Machine-learning estimates, not calculations

I-42m Zr3GeO8(101) on Pnma K2SO4(001) | surrogate r²SCAN+rVV10 | work of separation W_sep: 0.87 J/m^2
C2/m MgV2O6(001) on Pnnm PtO2(010) | surrogate r²SCAN+rVV10 | work of separation W_sep: 1.87 J/m^2
CaZnF₄(112) covered by AgScSe₂(101̄0) | surrogate r²SCAN+rVV10 | work of separation W_sep: 1.16 J/m^2
Nb(110) covered by W₂B(211) | surrogate r²SCAN+rVV10 | work of separation W_sep: 5.66 J/m^2
Zr₂Se(010) covered by AlB2-type YSi₂(112̄0) | surrogate r²SCAN+rVV10 | work of separation W_sep: 2.27 J/m^2
MoSi₂(110) covered by In(101) | surrogate r²SCAN+rVV10 | work of separation W_sep: 1.72 J/m^2
Fd-3m LuIr2(100) on P63/mmc TiSe(10-10) | surrogate r²SCAN+rVV10 | work of separation W_sep: 2.81 J/m^2
Sc-terminated ScB₂(112̄1) (aluminium diboride type) covered by CuAu(101) | surrogate r²SCAN+rVV10 (remark: this method has passed no lab check, and failed one on pairs that react) | work of separation W_sep: 2.38 J/m^2
KInTe₂(211) covered by PdHg(110) | surrogate r²SCAN+rVV10 (remark: this method failed a lab check: work of separation) | work of separation W_sep: 0.76 J/m^2
In₆WO₁₂(0001) covered by LaPt₂(111) | surrogate r²SCAN+rVV10 (remark: this method failed a lab check: work of separation) | work of separation W_sep: 2.03 J/m^2
P-3m1 PtSe2(0001) on Pnma TiSi(001) | surrogate r²SCAN+rVV10 | work of separation W_sep: 1.13 J/m^2
P21/m TiS3(001) on Fm-3m RbBr(100) | surrogate r²SCAN+rVV10 | work of separation W_sep: 0.24 J/m^2
Cu(110) covered by YPd₃(100) | surrogate r²SCAN+rVV10 | work of separation W_sep: 3.3 J/m^2
Sr₂TiO₄(001) (K2NiF4 type) covered by Cu(001) | surrogate r²SCAN+rVV10 (remark: this method failed a lab check: a work of adhesion's change between two substrates) | work of separation W_sep: 1.07 J/m^2
P4/nmm HfSiS(001) on Fm-3m Th(100) | surrogate r²SCAN+rVV10 | work of separation W_sep: 1.95 J/m^2
TbVO₄(100) covered by CdTe(110) | surrogate r²SCAN+rVV10 | work of separation W_sep: 0.48 J/m^2
Pnma Sr2Sn(001) on Fm-3m CaS(100) | surrogate r²SCAN+rVV10 | work of separation W_sep: 0.59 J/m^2
Si(100) covered by Pd(100) | surrogate r²SCAN+rVV10 (remark: this method failed a lab check: work of separation) | work of separation W_sep: 5.23 J/m^2
Th₂N₂Te(101) covered by NiAs(101̄1) | surrogate r²SCAN+rVV10 (remark: this method failed a lab check: work of separation) | work of separation W_sep: 1.49 J/m^2
NbGe₂(101̄0) covered by Nb₅N₆(101̄2) | surrogate r²SCAN+rVV10 | work of separation W_sep: 3.03 J/m^2
La₂O₂Te(102) covered by Hf(101̄0) | surrogate r²SCAN+rVV10 (remark: this method failed a lab check: work of separation) | work of separation W_sep: 1.38 J/m^2
F-43m HfPdSn(100) on Pm-3m RbCaF3(100) | surrogate r²SCAN+rVV10 | work of separation W_sep: 0.94 J/m^2
SrZn₂As₂(101̄1) covered by NbO(100) | surrogate r²SCAN+rVV10 (remark: this method failed a lab check: work of separation) | work of separation W_sep: 1.25 J/m^2
SnO₂(101) covered by SrMg₂Sb₂(101̄1) | surrogate r²SCAN+rVV10 | work of separation W_sep: 1.42 J/m^2